# Surrogate-model predictions for real and hypothetical materials

A dilute Si solute in P (Cmce) was studied in ML-r2SCAN+rVV10, where its heat of solution with respect to the pure elemental solute equals 0.7 eV.

Within ML-r2SCAN+rVV10 with HSE06 band edges, CuAu(101) on Li2SiO3(100) (lithium metasilicate structure) is found to have a φ_Bn of 3.9 eV.

Within ML-HSE06+SOC, In0.5625Al0.4375As0.875P0.125/In0.5Al0.5As0.0625P0.9375 on InP(110) (remark: this method failed a lab check) is found to have a conduction band offset of In0.5Al0.5As0.0625P0.9375 with respect to In0.5625Al0.4375As0.875P0.125 of 0.2 eV.

Within ML-r2SCAN+rVV10 with HSE06 band edges, Pmn21 Cu2CdSiS4(010) on P-4m2 HgCdTe2(001) [zincblende (100)] is found to have a valence band offset of Cu2CdSiS4 with respect to HgCdTe2 of -0.8 eV.

Within ML-r2SCAN with HSE06 band edges, a Mg(H) center in triclinic AgH2PSe4 (P1, #1) (growth conditions most conducive to defect formation) (remark: further charges may be stable) is found to have an E_form (E_F at midgap) of 1.4 eV.

tetragonal SeTe3 (P4/mmm, #123) was studied in ML-r2SCAN+rVV10, where its shear modulus equals 12 GPa.

Within ML-r2SCAN with HSE06 band edges, an Yb(i) center in monoclinic BiO3Yb (C2/c, #15) (growth conditions most conducive to defect formation) (remark: further charges may be stable) is found to have an E_form (E_F at midgap) of 2.8 eV.

Within ML-HSE06 hybrid DFT, K2SrNb2O7 (I4/mmm) is found to have an estimated electronic band gap of 3.0 eV.

BaHf0.75Ti0.25O3/SrHfO3 on LaFeO3(001) was studied in an ML model of a dielectric-dependent hybrid+SOC (remark: this method failed a lab check), where its valence band offset of BaHf0.75Ti0.25O3 with respect to SrHfO3 equals 0.2 eV.

Within ML-r2SCAN, quasi-harmonic to first order, orthorhombic RhW (Pmma, #51) is found to have an α_V/3 at room temperature (r2SCAN) of 7 ×10⁻⁶ K⁻¹.

Fddd TiGe2 (111)/C2/m Ta2Te3 (20-1), coincidence cell 2 was studied in ML-r2SCAN+rVV10 (remark: this method failed a lab check), where its interface separation energy equals 0.4 J/m^2.

Within ML-r2SCAN meta-GGA, a neutral V(Ti) center in orthorhombic OSi4Ti5 (Immm, #71) (titanium chemical potential at its upper limit) is found to have a formation energy of 2.4 eV.

cubic AlSn7 (P-43m, #215) was studied in ML-r2SCAN meta-GGA, where its formation enthalpy equals 0.1 eV atom⁻¹.

Within ML-r2SCAN meta-GGA, the MoNi4/InAs (110) interface is found to have an interface energy of 0.8 J/m^2.

Within ML-r2SCAN with HSE06 band edges, the ZrGa2/H-terminated diamond (001) interface (remark: this method failed a lab check) is found to have a φ_Bn of 4.8 eV.

Within ML-r2SCAN+rVV10 with HSE06 band edges, a film of I4/mmm In (101) on Pbam Pb3O4 (100) (remark: this method failed a lab check) is found to have a φ_Bn of 0.1 eV.

the interface of BiGaO3 with PbTiO3, pseudomorphic on KSbO3(001) was studied in an ML model of a dielectric-dependent hybrid+SOC (remark: this method failed a lab check), where its valence band offset of BiGaO3 with respect to PbTiO3 equals -0.2 eV.

the interface of Ga0.625Al0.375N with Zn0.6875Mg0.3125O, pseudomorphic on GaN(0001) was studied in ML-HSE06+SOC (remark: this method failed a lab check), where its conduction band offset of Mg0.3125Zn0.6875O with respect to Al0.375Ga0.625N equals -0.4 eV.

non-crystalline Ge43Ti45Se12 was studied in ML-r2SCAN+rVV10 (remark: a learned potential made the glass), where its Young's modulus E equals 99 GPa.

Within ML-r2SCAN meta-GGA, Li3AuSe4 (P1) is found to have a shear modulus of 9 GPa.

Within ML-r2SCAN meta-GGA, amorphous Al43Ag15Te42 (remark: a learned potential made the glass) is found to have a static k value of 15.

Within ML-HSE06 hybrid DFT, the (001) surface of SrLaAgSeTe2 (C2/c) (from the bulk band edges) is found to have a valence band maximum below the vacuum level of 5.3 eV.

the WN/ZnO (10-10) interface was studied in ML-r2SCAN with HSE06 band edges (remark: this method failed a lab check), where its φ_Bn equals 0.0 eV.

Within ML-r2SCAN+rVV10 with HSE06 band edges, an In (001) contact to ML PdSe2 (remark: this method failed a lab check) is found to have a φ_Bn of 0.7 eV.

Within ML-r2SCAN meta-GGA, tetragonal Al4Cu3Mn (I4/mmm, #139) is found to have a shear modulus of 57 GPa.

a Nb0.9Sc0.1O2.4/ML MoSe2 stack was studied in ML-r2SCAN with hybrid band edges (remark: a learned potential made the glass; this method failed a lab check), where its conduction band offset of Nb0.9Sc0.1O2.4 with respect to MoSe2 equals 0.0 eV.

Within ML-r2SCAN on a learned potential's paths, chromium vacancy hopping in cubic trichromium silicide (Cr3Si) (Pm-3n, #223) (path: the easiest) is found to have a diffusion energy barrier of 1.3 eV.

a bilayer of NbOBr2 was studied in ML-r2SCAN+rVV10 (remark: this method failed a lab check), where its separation work equals 0.23 J/m^2.

Within ML-r2SCAN and PBEsol+U, tetragonal Cu2FeSiTe4 (I-42m, #121) is found to have an ε(0) of 15.

Sc3Pd4P4 (Immm) was studied in ML-r2SCAN meta-GGA, where its shear modulus equals 62 GPa.

Within ML-r2SCAN+rVV10 with HSE06 band edges, a Gd(i) center in orthorhombic GaGdLu2S6 (Cmc21, #36) (remark: further charges may be stable) is found to have a (+1/0) CTL above the VBM of 2.8 eV.

Within ML-r2SCAN meta-GGA, hexagonal FeLa3O (P-62m, #189) is found to have a ħω_p of 2.0 eV.